Surrogate-model predictions

- Fm-3m Ag(110) grown on P2/c ScNbO4(010): ML-r2SCAN+rVV10 (remark: this method failed a lab check: work of separation) work of separation 0.7 J m-2
- Sc(0001) on a N-terminated TaN(10−12) (tungsten carbide type) substrate: ML-r2SCAN+rVV10 (remark: this method has passed no lab check, and failed one on pairs that react) work of separation 4.2 J m-2
- R-3c AlF3(10-11) on P-6m2 GaSe(0001): ML-r2SCAN+rVV10 work of separation 0.2 J m-2
- Pm-3m SrTiO3(110) grown on R-3m RbLaO2(10-14): ML-r2SCAN+rVV10 work of separation 0.6 J m-2
- Pb(111) on a Sn-terminated 211 MAX-structured Ti2SnC(0001) substrate: ML-r2SCAN+rVV10 (remark: this method has passed no lab check, and failed one on pairs that react) work of separation 1.1 J m-2
- Fm-3m NaH(100) grown on I-42m Cu2ZnGeS4(001): ML-r2SCAN+rVV10 work of separation 0.7 J m-2
- P6/mmm VB2(10-12) on I41/amd WB(001): ML-r2SCAN+rVV10 work of separation 4.7 J m-2
- I41/a CaMoO4(001) grown on P21/c TaON(100): ML-r2SCAN+rVV10 work of separation 1.8 J m-2
- Fm-3m Co(110) grown on P63mc ZnO(10-10): ML-r2SCAN+rVV10 (remark: this method failed a lab check: work of separation) work of separation 1.7 J m-2
- Fm-3m HfC(100) grown on P-3m1 CaMg2Bi2(10-11): ML-r2SCAN+rVV10 (remark: this method failed a lab check: work of separation) work of separation 0.8 J m-2
- P63/mmc Hf2S(10-12) grown on Immm Nb3B4(001): ML-r2SCAN+rVV10 work of separation 4.4 J m-2
- Pm-3m TiRu(110) grown on P21/m Ta2Se3(10-1): ML-r2SCAN+rVV10 work of separation 1.9 J m-2
- I4/mmm Pt2Si(100) grown on Fm-3m Au(110): ML-r2SCAN+rVV10 work of separation 2.9 J m-2
- Fm-3m ErAs(100) grown on I-42d CuPN2(110): ML-r2SCAN+rVV10 (remark: this method failed a lab check: work of separation) work of separation 1.3 J m-2
- P4/nmm TaMoN(001) grown on C2/m CuAl(001): ML-r2SCAN+rVV10 work of separation 1.7 J m-2
- Pm-3m Ba3SnO(110) grown on R-3m LiPb(11-20): ML-r2SCAN+rVV10 work of separation 0.7 J m-2
- Na(110) on a TiSi2(001) (C49 type) substrate: ML-r2SCAN+rVV10 (remark: this method has passed no lab check, and failed one on pairs that react) work of separation 1 J m-2
- P-421c Pd4S(100) grown on Fd-3m La2Sn2O7(100): ML-r2SCAN+rVV10 (remark: this method failed a lab check: work of separation) work of separation 1.8 J m-2
- Pnma Ni2Ge(001) grown on Cmcm TiSi2(021): ML-r2SCAN+rVV10 work of separation 3.8 J m-2
- P63/mmc WB2(0001) on Pnma IrSi(101): ML-r2SCAN+rVV10 work of separation 4.9 J m-2
- R-3m KErTe2(10-11) grown on P-3m1 Mg3Sb2(0001): ML-r2SCAN+rVV10 work of separation 0.5 J m-2
- Pnma BaCu2Se2(001) grown on Fm-3m Li2Te(111): ML-r2SCAN+rVV10 work of separation 0.5 J m-2
- Pm-3m HoHg(100) grown on P4/mmm MnPt(001): ML-r2SCAN+rVV10 work of separation 3.2 J m-2
- Na(110) on a lithium metasilicate-structured Li2SiO3(100) substrate: ML-r2SCAN+rVV10 (remark: this method failed a lab check: a work of adhesion's change between two substrates) work of separation 0.3 J m-2
- P63/mmc Tl(10-11) grown on Cmmm Ta5B6(010): ML-r2SCAN+rVV10 work of separation 1.8 J m-2
- Pnnm Pd2B(010) grown on P63/mcm Zr5Si3(10-11): ML-r2SCAN+rVV10 work of separation 3.6 J m-2
- Fm-3m YH2(111) grown on Fm-3m LaP(100): ML-r2SCAN+rVV10 (remark: this method failed a lab check: work of separation) work of separation 1.2 J m-2
- Zn(0001) on an orthorhombic perovskite-structured CaZrO3(001) substrate: ML-r2SCAN+rVV10 (remark: this method failed a lab check: a work of adhesion's change between two substrates) work of separation 0.8 J m-2
- Pnma IrSi(101) grown on P6422 TaSi2(0001): ML-r2SCAN+rVV10 work of separation 3.4 J m-2
- P63/m Ti3Se4(10-10) grown on Im-3m Mo(100): ML-r2SCAN+rVV10 work of separation 2.4 J m-2
- Pm-3m BaSnO3(100) grown on P-3m1 MgAl2C2(0001): ML-r2SCAN+rVV10 work of separation 2.3 J m-2
- P-3m1 BaMg2As2(0001) on P-6m2 InSe(0001): ML-r2SCAN+rVV10 work of separation 0.3 J m-2